Learned estimates of DFT results for known or invented materials (not calculations).

compound & symmetry & functional & result \\
\hline
orthorhombic NaLuMg$_{16}$Si$_{7}$Ge$_{2}$O$_{36}$ & Pnma & ML-r²SCAN & band-gap shift per unit pressure 48 meV/GPa \\
hexagonal Mg$_{5}$Mn$_{3}$Tl$_{3}$Mo$_{2}$F$_{28}$ & P6$_{3}$ & ML-r²SCAN+U & Curie–Weiss θ -11 K \\